Surrogate-model predictions for known or invented materials (not simulated directly)

When Ge4Ir5S5Te8 (I-4, No. 82) is calculated with ML-r2SCAN+rVV10, the maximum local moment m_max is 0.17 Bohr magnetons. We ran ML-HSE06 on Ba2HIO (R-3, No. 148) and found that its refractive index is 1.9.